| formula | symmetry | system | method | remark | result |
|---|---|---|---|---|---|
| stannous sulfide | Pnma | substitutional selenium impurity at the sulfur site, optimal growth conditions for forming the defect | ML-r2SCAN+rVV10 with HSE06 band edges | further charges may be stable | defect formation enthalpy with the Fermi energy at midgap 0.0 eV |
| As1 Be1 Ga1 Te1 | Pna21 | arsenic-site vacancy, optimal growth conditions for forming the defect | ML-r2SCAN+rVV10 with HSE06 band edges | further charges may be stable | defect formation enthalpy with the Fermi energy at midgap 2.4 eV |
| CaGaO(BO3) | Ccc2 | La on Ca's site, in the growth that favours it most | ML-r2SCAN with HSE06 band edges | further charges may be stable | defect formation enthalpy with the Fermi energy at midgap -0.5 eV |
| Al1 As3 Sr3 | Cmce | substitutional silicon impurity at the aluminum site, optimal growth conditions for forming the defect | ML-r2SCAN+rVV10 with HSE06 band edges | further charges may be stable | defect formation enthalpy with the Fermi energy at midgap 0.4 eV |
| O6 Pt1 Sn1 Sr2 | P21/c | substitutional chlorine impurity at the oxygen site, optimal growth conditions for forming the defect | ML-r2SCAN with HSE06 band edges | further charges may be stable | defect formation enthalpy with the Fermi energy at midgap 2.8 eV |
| Cd2MgTe3 | Imm2 | P on Te's site | an ML model of the study of a defect (r2SCAN, against HSE06's band edges, with one trapped carrier's self-interaction removed) | further charges may be stable | E_f(defect) at E_F = (E_V + E_C)/2 for the most favorable chemical potentials 0.6 eV |
| Mg12BeS13 | R3 | N on Be's site, in the growth that favours it most | ML-r2SCAN with HSE06 band edges | further charges may be stable | defect formation enthalpy with the Fermi energy at midgap 3.6 eV |
| ordered Mg0.75Zn0.25O | Cm | substitutional lithium impurity at the zinc site, optimal growth conditions for forming the defect | ML-r2SCAN with HSE06 band edges | further charges may be stable | defect formation enthalpy with the Fermi energy at midgap 0.8 eV |
| Ca1 S4 Sc2 | Pnma | substitutional neodymium impurity at the calcium site, optimal growth conditions for forming the defect | ML-r2SCAN with HSE06 band edges | further charges may be stable | defect formation enthalpy with the Fermi energy at midgap -0.8 eV |
| Cd1 Te3 Zn2 | Imm2 | tellurium-on-zinc antisite, optimal growth conditions for forming the defect | ML-r2SCAN+rVV10 with HSE06 band edges | further charges may be stable | defect formation enthalpy with the Fermi energy at midgap 1.7 eV |
| Cr2 Mg1 Se6 Sn1 | I222 | selenium-site vacancy, optimal growth conditions for forming the defect | ML-r2SCAN with HSE06 band edges | further charges may be stable | defect formation enthalpy with the Fermi energy at midgap 1.4 eV |
| lanthanum scandium oxide | Ibca | oxygen self-interstitial, optimal growth conditions for forming the defect | ML-r2SCAN with HSE06 band edges | further charges may be stable | defect formation enthalpy with the Fermi energy at midgap -0.1 eV |
| magnesium tellurite molybdate | P21212 | substitutional copper impurity at the magnesium site, optimal growth conditions for forming the defect | ML-r2SCAN+rVV10 with HSE06 band edges | further charges may be stable | defect formation enthalpy with the Fermi energy at midgap 0.3 eV |
| barium magnesium carbonate | R-3c | substitutional dysprosium impurity at the magnesium site, optimal growth conditions for forming the defect | ML-r2SCAN with HSE06 band edges | further charges may be stable | defect formation enthalpy with the Fermi energy at midgap 0.8 eV |
| cadmium(II) telluride | F-43m | substitutional nitrogen impurity at the tellurium site, optimal growth conditions for forming the defect | ML-r2SCAN+rVV10 with HSE06 band edges | further charges may be stable | defect formation enthalpy with the Fermi energy at midgap 2.9 eV |
| zinc orthogermanate | P4322 | zinc-site vacancy | an ML model of the study of a defect (r2SCAN, against HSE06's band edges) | further charges may be stable | E_f(defect) at E_F = (E_V + E_C)/2 for the most favorable chemical potentials 2.8 eV |
| Cd1 K1 Pr1 S3 | R3m | sulfur-site vacancy, optimal growth conditions for forming the defect | ML-r2SCAN+rVV10 with HSE06 band edges | further charges may be stable | defect formation enthalpy with the Fermi energy at midgap 1.4 eV |
| o-trizirconium tetranitride | - | interstitial hydrogen atom, optimal growth conditions for forming the defect | ML-r2SCAN with HSE06 band edges | further charges may be stable | defect formation enthalpy with the Fermi energy at midgap 0.7 eV |
| Li3 O4 Rb1 Si1 | I41/a | silicon-on-lithium antisite, optimal growth conditions for forming the defect | ML-r2SCAN with HSE06 band edges | further charges may be stable | defect formation enthalpy with the Fermi energy at midgap 2.3 eV |
| H1 O8 Rb1 V2 Zn2 | P-1 | oxygen self-interstitial, optimal growth conditions for forming the defect | ML-r2SCAN with HSE06 band edges | further charges may be stable | defect formation enthalpy with the Fermi energy at midgap 2.1 eV |
| Dy1 O2 Rb1 | R-3m | substitutional magnesium impurity at the dysprosium site, optimal growth conditions for forming the defect | ML-r2SCAN with HSE06 band edges | further charges may be stable | defect formation enthalpy with the Fermi energy at midgap 0.3 eV |
| As2 Ba2 Ge1 | P21/c | substitutional silicon impurity at the arsenic site, optimal growth conditions for forming the defect | ML-r2SCAN+rVV10 with HSE06 band edges | further charges may be stable | defect formation enthalpy with the Fermi energy at midgap 1.4 eV |
| F1 Se12 Y3 Zr4 | R3 | interstitial carbon atom | an ML model of the study of a defect (r2SCAN, against HSE06's band edges) | further charges may be stable | E_f(defect) at E_F = (E_V + E_C)/2 for the most favorable chemical potentials 3.3 eV |
| ordered ZnSn0.5Ge0.5P2 | I-4 | zinc-site vacancy, optimal growth conditions for forming the defect | ML-r2SCAN with HSE06 band edges | further charges may be stable | defect formation enthalpy with the Fermi energy at midgap 1.7 eV |